Surrogate-model predictions

c-BN, Zn substituting for B immediately neighbouring the N interstitial by ML-predicted HSE06 → binding energy with pair and constituents neutral 2.34 eV
3C-SiC, P on Si's site next to interstitial Na by ML-HSE06 → neutral complex dissociation energy -0.54 eV
hexagonal La2O3, one S atom in place of a host O atom with substitutional Ge on the La site as its nearest neighbour by estimated HSE06 (remark: shallow levels aren't counted) → E(+7/+5) − E_VBM 0.9 eV
monoclinic HfO2, substitutional Sn on the Hf site adjacent to Cu substituting for Hf by ML-estimated HSE06 → binding energy for Cu_Hf(-1) + Sn_Hf(0) → Cu_Hf–Sn_Hf(-1) 0.26 eV
HfZrO4 in Pc, nearest-neighbor pair of copper in place of one hafnium atom and carbon substituting for oxygen, an ordered alloy by surrogate HSE06 → binding energy of the pair in charge state +3 4.81 eV
Si2N2O in Cmc21, single C atom replacing N adjacent to substitutional Ti on the Si site by surrogate HSE06 → charge-neutral pair binding energy -0.26 eV
rock-salt MgO, Fe occupying one Mg site in the first coordination shell of Te occupying one O site by ML-predicted HSE06 → binding energy (Fermi level at the valence band's top) -1.42 eV
cubic GaAs, Sc_Ga-Se_As pair by estimated HSE06 → equilibrium binding energy at the valence band's top 0.18 eV
monoclinic ZrO2 in P21/c, In on Zr's site next to Ti on Zr's site by ML-predicted HSE06 → binding energy of the neutral pair 0.22 eV
wurtzite GaN, nearest-neighbor pair of Ti replacing a Ga atom and Si replacing a Ga atom by ML-estimated HSE06 → association energy for Si_Ga(+1) + Ti_Ga(+1) → Si_Ga–Ti_Ga(+2) -0.43 eV
anatase (TiO2), interstitial Cu next to interstitial N by estimated HSE06 → binding energy (positive if they attract) (Cu_i(+2) + N_i(+2) → Cu_i–N_i(+4)) -0.19 eV
β-Ga2O3, Cu at an interstitial site next to Al on the Ga sublattice by ML-estimated HSE06 (remark: shallow levels aren't counted) → +2/+1 charge-state transition energy above the VBM 1.92 eV